# Values estimated by a neural network for materials that may not exist (not first-principles results)

With ML-HSE06 + SOC, we obtain for an In0.8125Ga0.1875As0.5625P0.4375/InAlAs (87.5% In) heterostructure, pseudomorphic on InP(001) (remark: this method failed a lab check) a conduction band offset E_c(second layer) − E_c(first layer) of -0.07 eV. With ML-r2SCAN, we obtain for MgO4SiV in Pnma, orthorhombic an estimated band gap of 2.05 eV. With an ML model of a learned potential, we obtain for amorphous Si-Sc-La-O (cation ratio Si:Sc:La = 74:14:12) a density (d) of 2.88 g/cm3. With ML-r2SCAN+rVV10, we obtain for amorphous Pb65Ta20Ti15 oxide (remark: a learned potential made the glass) a mass per unit volume of 7.80 g/cm3. Calculations on C9H12AuNO4 in P21, monoclinic with ML-r2SCAN+rVV10 yield an effective mass of holes of 5.1 m_e. With ML-r2SCAN+rVV10, we obtain for amorphous Zr15.2Sc13.2Hf11.6O33N27 (remark: a learned potential made the glass) a mass per unit volume of 6.41 g/cm3. With an ML model of a dielectric-dependent hybrid + SOC, we obtain for a SrZr0.75Sn0.25O3/NaNbO3 heterostructure, pseudomorphic on LaInO3(001) (remark: this method failed a lab check) a conduction band offset E_c(second layer) − E_c(first layer) of -2.59 eV. With ML-r2SCAN, we obtain for a PdGa contact to ZnSe(110) an interface energy of 1.12 J m⁻². With ML-r2SCAN+rVV10, we obtain for C13H17NO3 in P1, triclinic a shear modulus G of 5.5 GPa. Calculations on amorphous Nb-Si-Ge-O (cation ratio Nb:Si:Ge = 40:34:26) with ML-r2SCAN+rVV10 (remark: a learned potential made the glass) yield a mass per unit volume of 3.35 g/cm3. Calculations on In at the Yb position in GaO3Yb in P63/mmc, hexagonal with ML-HSE06 (remark: further charges may be stable) yield a (0/+) CTL above the VBM of 0.75 eV. With ML-HSE06, we obtain for F6IrK in R-3, rhombohedral a high-frequency dielectric constant of 2.38. With ML-r2SCAN, we obtain for Cl13Cs3Ga4 in Cmcm, orthorhombic an electronic contribution to the dielectric constant from r2SCAN of 2.67. Calculations on the Sr-terminated SrHfO3(010)–Pd(111) interface with ML-r2SCAN+rVV10 with HSE06 band edges yield an electron injection barrier of 3.20 eV. Calculations on the SnO2-terminated BaSnO3(001)–Pb(001) interface with ML-r2SCAN+rVV10 with HSE06 band edges yield an electron injection barrier of -0.16 eV. Calculations on ordered Sr0.75Ca0.25H2 in P63mc, hexagonal with ML-r2SCAN yield an effective mass of holes of 1.31 m_e. With ML-r2SCAN+rVV10, we obtain for Al(111) on Li2SiO3(100) (lithium metasilicate structure) (remark: this method failed a lab check) an interfacial cleavage energy of 0.41 J m⁻². With ML-r2SCAN+rVV10 with HSE06 band edges, we obtain for the Mo(111)/Ca3SiO(001) interface (remark: this method failed a lab check) an electron injection barrier of 0.61 eV. Calculations on the Sb2Te(0001)/B6As(0001) interface, lattice match 2 with ML-r2SCAN+rVV10 with HSE06 band edges (remark: this method failed a lab check) yield an electron injection barrier of 1.12 eV. With ML-r2SCAN+rVV10 with HSE06 band edges, we obtain for the MgO(001)–Al3Sc(111) interface an electron injection barrier of 3.05 eV. With ML-r2SCAN, we obtain for Zr2Zn3 in P4/mbm a formation enthalpy of -0.28 eV per atom. With an ML model of a learned potential, we obtain for amorphous germanium-silicon-selenium (28 at.% Ge, 22 at.% Si and 50 at.% Se) a density (d) of 3.85 g/cm3. Calculations on TeO2(110)/SrCl2(110) with ML-r2SCAN+rVV10 with HSE06 band edges yield a valence band offset E_v(film) − E_v(substrate) of 0.77 eV. With ML-r2SCAN, quasi-harmonic to first order, we obtain for K6Mo2O9 in Fm-3m, cubic a r²SCAN orientation-averaged coefficient of linear thermal expansion at 300 K of 24.0 10⁻⁶/K. With ML-r2SCAN+rVV10 with HSE06 band edges, we obtain for the Sb2O3(100)–Cu3Au(111) interface an electron injection barrier of 1.21 eV. Calculations on Rh(111) on BiOCl(001) (matlockite structure) with ML-r2SCAN+rVV10 with HSE06 band edges yield an electron injection barrier of 0.05 eV. With ML-r2SCAN+rVV10, we obtain for Pb(111) on LaPO4(001) (monazite structure) (remark: this method failed a lab check) an interfacial cleavage energy of 0.39 J m⁻². With ML-r2SCAN and HSE06, we obtain for GaNbO4 in I41/a a static k value of 28.6. With ML-r2SCAN, we obtain for Au4GaK2Ni4SbZr4 in P3m1, trigonal a formation enthalpy of -0.53 eV per atom. With ML-r2SCAN+rVV10, we obtain for CdNaNdTe3 in Cmcm, orthorhombic a lattice contribution to the thermal conductivity at 300 K (directional average, single isotope per element, r2SCAN + BTE) of 0.78 W/(m·K). With ML-HSE06 + SOC, we obtain for an In0.75Al0.25As0.9375P0.0625/CdMgSe (6.25% Cd) heterostructure, pseudomorphic on InP(001) (remark: this method failed a lab check) a conduction band offset E_c(second layer) − E_c(first layer) of 0.71 eV. Calculations on Cl at the O position in N2OZr2 in I4/mmm, tetragonal with ML-HSE06 (remark: further charges may be stable) yield a (−/0) CTL above the VBM of 2.84 eV.